Machine-learning estimates, not calculations

Crystal	Symmetry	System	Method	Remark	Result
monoclinic hafnium oxide	-	Ti–K complex (Ti(Hf)–K(i))	ML-predicted HSE06 hybrid DFT	shallow levels aren't counted	trap level Et − Ev (+/0) 3.38 eV
wurtzite gallium nitride	P63mc	Se–Zn complex (Se(N)–Zn(Ga))	surrogate HSE06 hybrid DFT	shallow levels aren't counted	trap level Et − Ev (+/0) 0.02 eV
4H-silicon carbide	-	Be–Ti complex (Be(Si)–Ti(C))	ML-HSE06 hybrid DFT	shallow levels aren't counted	trap level Et − Ev (-/2-) 2.38 eV
monoclinic zirconia	P21/c	Ca–O complex (Ca(Zr)–O(i))	ML-HSE06 hybrid DFT	shallow levels aren't counted	trap level Et − Ev (+/0) 0.84 eV
monoclinic gallium oxide	-	Cd–N complex (Cd(Ga)–N(O))	estimated HSE06 hybrid DFT	shallow levels aren't counted	trap level Et − Ev (5+/4+) 0.23 eV
bixbyite indium oxide	Ia-3	Mo–H complex (Mo(In)–H(i))	surrogate HSE06 hybrid DFT	shallow levels aren't counted	trap level Et − Ev (4+/3+) 1.32 eV
cubic boron arsenide	F-43m	In–Ti complex (In(B)–Ti(B))	ML-HSE06 hybrid DFT	shallow levels aren't counted	trap level Et − Ev (+/0) 1.07 eV
h-BN	P63/mmc	Be on B's site next to interstitial O	estimated HSE06 hybrid DFT	shallow levels aren't counted	trap level Et − Ev (+/0) 0.45 eV
alpha-quartz silica	-	Li–Na complex (Li(i)–Na(i))	surrogate HSE06 hybrid DFT	shallow levels aren't counted	trap level Et − Ev (2+/0) 5.12 eV
diamond cubic silicon	-	pair made of interstitial O and interstitial vanadium	ML-predicted HSE06 hybrid DFT	shallow levels aren't counted	trap level Et − Ev (+/0) 1.1 eV